Estimated by a model fitted to DFT

crystal; case; functional; binding energy (positive if they attract) (Mo_Hf(+2) + P_O(+3) → Mo_Hf–P_O(+5)) [eV]
monoclinic hafnia; P_O–Mo_Hf pair; surrogate HSE06; -0.69